Estimated by a model fitted to DFT

| Formula | Space group | System | Theory | Remark | Result |
|---|---|---|---|---|---|
| rutile germanium(IV) oxide | - | germanium-vacancy-assisted migration of germanium-site gallium, -5 charge state | estimated HSE06 | - | migration barrier 2.5 eV |
| 2H-WS2 | P63/mmc | Cl on S's site next to interstitial Cr | ML-predicted HSE06 | - | binding energy (positive if they attract) (Fermi level at mid-gap) 0.1 eV |
| zinc-blende ZnS | - | germanium interstitial migration, -2 charge state | ML-estimated r2SCAN | - | migration barrier 0.95 eV |
| α-quartz SiO2 | P3221 | interstitial Cu next to interstitial Li | estimated HSE06 | shallow levels aren't counted | transition level below conduction band (+3/+2) 6.89 eV |
| CuAu-type InGaAs2 | - | Na_i–V_As pair, modeled as an ordered alloy | ML-HSE06 | - | binding energy (positive if they attract) (v_As(+1) + Na_i(+1) + 2 e⁻ → v_As–Na_i(0)) 0.38 eV |
| β-trisilicon tetranitride | - | V_N–V_N pair | surrogate HSE06 | shallow levels aren't counted | transition level above valence band (-3/-4) 5.7 eV |
| hafnium(IV) silicate | #141 | N_O–Mg_Hf pair | estimated HSE06 | - | binding energy (positive if they attract) (between neutral defects) 2.98 eV |
| anatase titanium(IV) oxide | - | chromium interstitial migration, +6 charge state | ML-predicted r2SCAN | - | migration barrier 1.83 eV |
| gallium mononitride | - | Zr_Ga–B_Ga pair | surrogate HSE06 | - | binding energy (positive if they attract) (between neutral defects) 0.16 eV |
| zinc-blende SiGe | #216 | Cr_Ge–B_Ge pair, modeled as an ordered alloy | ML-HSE06 | - | binding energy (positive if they attract) (B_Ge(-1) + Cr_Ge(0) → B_Ge–Cr_Ge(-1)) 0.05 eV |
| monoclinic zirconium(IV) oxide | #14 | C_O–Be_Zr pair | ML-HSE06 | - | binding energy (positive if they attract) (Be_Zr(-2) + C_O(+4) → Be_Zr–C_O(+2)) 4.52 eV |
| 4H-carborundum | #186 | V_C–Ni_Si pair | estimated HSE06 | - | binding energy (positive if they attract) (Ni_Si(0) + v_C(+2) → Ni_Si–v_C(+2)) 1.63 eV |